calcium orthostannate (space group Fd-3m), evaluated at temperature T = 300 K / ML-r2SCAN / lattice thermal conductivity: 17.6 W/(m K)
InIr2Ta2Sb (space group I-42d), evaluated at temperature T = 300 K / ML-r2SCAN / lattice thermal conductivity: 16.6 W/(m K)